Machine-learning estimates for real and hypothetical materials:

| compound | symmetry | functional | maximum local magnetic moment [μ_B] |
|---|---|---|---|
| TiMn$_8$Fe$_5$ | Cmmm | ML-r²SCAN | 3.5 |